Estimates for ideal, clean interfaces

When the Zr-ended SrZrO$_{3}$ (101) (orthorhombic perovskite type)/Cu (111) interface is calculated with ML-predicted r2SCAN+rVV10 (remark: this method failed a lab check: a work of adhesion's change between two substrates), the interfacial work of separation is 1.21 J/m².

We ran ML-predicted r2SCAN+rVV10 on Pt$_{2}$Ge$_{3}$ (100)/Nb$_{2}$AlC (0001) and found that its interfacial work of separation is 4.04 J/m².

When TbHg (111)/TmOI (001) is calculated with ML-predicted r2SCAN+rVV10 (remark: this method failed a lab check: work of separation), the interfacial work of separation is 1.01 J/m².

We ran ML-predicted r2SCAN+rVV10 on Co$_{2}$FeSi (110)/ZnF$_{2}$ (110) (remark: this method failed a lab check: work of separation) and found that its interfacial work of separation is 0.78 J/m².